A fitted model's guesses for possibly hypothetical materials (not simulated directly)

At the ML-r2SCAN level, thulium titanium nitride (Tm4TiN5) (I4/m) shows a phonon-limited resistivity at 300 K of 31 μΩ cm. At the ML-PBEsol level, intermetallic La2Ga3 (Cmcm) shows a phonon-limited resistivity at 300 K of 120 μΩ cm. At the ML-r2SCAN level, intermetallic ScV2Pd5 (P4/mmm) shows a phonon-limited resistivity at 300 K of 31 μΩ cm. According to ML-r2SCAN, scandium manganese silicide (ScMn2Si2) (I4/mmm) has a phonon-limited resistivity at 300 K of 29 μΩ cm.